Surrogate-model predictions for possibly hypothetical materials (not simulated directly)

ML-HSE06 + spin-orbit coupling predicts that the interface of In0.5Ga0.5As with In0.125Ga0.875As0.8125P0.1875, coherently strained to (001)-oriented InP (remark: this method failed a lab check) has a hole barrier from the first layer into the second of -0.10 eV.
ML-HSE06 + spin-orbit coupling gives In0.0625Al0.9375As0.625P0.375/Al0.5625Ga0.4375As on GaAs(001) (remark: this method failed a lab check) a hole barrier from the first layer into the second of -0.35 eV.
ML-HSE06 + spin-orbit coupling predicts that the interface of Hg0.3125Zn0.6875S0.1875Se0.8125 with Si0.125Ge0.875, coherently strained to (110)-oriented GaAs (remark: this method failed a lab check) has a hole barrier from the first layer into the second of -1.04 eV.
ML-HSE06 + spin-orbit coupling predicts that the interface of Zn0.5625Mg0.4375S0.5Se0.5 with AlAs0.5P0.5, coherently strained to (001)-oriented Si (remark: this method failed a lab check) has a hole barrier from the first layer into the second of -0.90 eV.
ML-HSE06 + spin-orbit coupling predicts that the interface of InAs0.6875P0.25Sb0.0625 with GaSb, coherently strained to (001)-oriented GaP (remark: this method failed a lab check) has a hole barrier from the first layer into the second of -0.77 eV.
ML-HSE06 + spin-orbit coupling predicts that the interface of Al0.3125Ga0.6875P0.75Sb0.25 with In0.125Al0.875As0.75P0.25, coherently strained to (001)-oriented GaAs (remark: this method failed a lab check) has a hole barrier from the first layer into the second of 0.51 eV.
ML-HSE06 + spin-orbit coupling predicts that Si0.28125Ge0.71875/GaAs on Si0.5Ge0.5(001) (remark: this method failed a lab check) has a hole barrier from the first layer into the second of 0.27 eV.
ML-HSE06 + spin-orbit coupling predicts that the interface of AlAs0.125Sb0.875 with In0.5625Al0.4375As, coherently strained to (001)-oriented InP (remark: this method failed a lab check) has a hole barrier from the first layer into the second of 0.61 eV.
ML-HSE06 + spin-orbit coupling predicts that the interface of Hg0.0625Zn0.1875Mg0.75S0.625Te0.375 with AlAs0.8125Sb0.1875, coherently strained to (001)-oriented InP (remark: this method failed a lab check) has a hole barrier from the first layer into the second of -0.75 eV.
ML-HSE06 + spin-orbit coupling gives the interface of Ge with Hg0.1875Mg0.8125S, coherently strained to (001)-oriented GaAs (remark: this method failed a lab check) a hole barrier from the first layer into the second of 2.35 eV.
ML-HSE06 + spin-orbit coupling predicts that the interface of In0.625Al0.0625Ga0.3125P with Al0.375Ga0.625As, coherently strained to (001)-oriented GaAs (remark: this method failed a lab check) has a hole barrier from the first layer into the second of -0.25 eV.
ML-HSE06 + spin-orbit coupling predicts that In0.3125Ga0.6875As/In0.875Ga0.125As on GaAs(110) (remark: this method failed a lab check) has a hole barrier from the first layer into the second of -0.21 eV.